Estimated by a model fitted to DFT

Crystal	Theory	Remark	Interfacial work of separation [J m-2]
Pm-3m RuAl(110) grown on Fm-3m Al(110)	estimated r²SCAN+rVV10	-	3.71
Im-3m Na(110) on Pm-3n Mo3Si(110)	estimated r²SCAN+rVV10	-	1.51
P63/mmc Pm(0001) on Pm-3n Nb3Te(100)	estimated r²SCAN+rVV10	-	2.82
Pm-3m YB6(111) grown on P6/mmm SrAg5(0001)	estimated r²SCAN+rVV10	-	1.61
Pm-3m CuAu3(111) grown on Pnma BaH2(100)	estimated r²SCAN+rVV10	this method failed a lab check: work of separation	1.33
F-43m ZnTe(100) grown on Pm-3m BaZrO3(110)	estimated r²SCAN+rVV10	-	0.75
R-3 Mo3Te4(11-20) on P63/mmc CuS(0001)	estimated r²SCAN+rVV10	-	0.57
Cmcm Ta3N5(001) grown on P2_1/c Sr2B2O5(101)	estimated r²SCAN+rVV10	-	1.66
P2_13 RhSi(100) grown on P-4m2 HgCdTe2(100) [zincblende (110)]	estimated r²SCAN+rVV10	this method failed a lab check: work of separation	0.91
Im-3m Nb(100) grown on P4/nmm LaOCl(001)	estimated r²SCAN+rVV10	this method failed a lab check: work of separation	0.76
V-terminated V3Si(001)/Zr(0001) interface	estimated r²SCAN+rVV10	this method has passed no lab check, and failed one on pairs that react	3.96
Fd-3m LaNi2(111) grown on P-31c Ti3O(0001)	estimated r²SCAN+rVV10	-	3.03